Machine-learning estimates for known or invented materials.

We ran ML-r2SCAN on the (100) face of Ti6CS2 (C2/m, no. 12) and found that its workfunction is 4.0 eV.